Output of a DFT surrogate for real and hypothetical materials.

ML arsenene on a hafnium nitride (100) electrode was studied in ML-r²SCAN+rVV10, where its unrelaxed W_sep equals 1.71 J/m².
Within ML-r²SCAN+U and HSE06, MnSnF4 (P-1) is found to have a total (electronic + ionic) dielectric constant of 19.4.
Within ML-r²SCAN, Rb3P11 (Pbcn, no. 60) is found to have a directionally averaged lattice thermal conductivity κ_l at 300 K for a monoisotopic composition (Peierls–Boltzmann equation, r2SCAN) of 0.38 W/m-K.
Within ML-r²SCAN+rVV10, monolayer antimonene on Tl(0001) is found to have an unrelaxed W_sep of 0.49 J/m².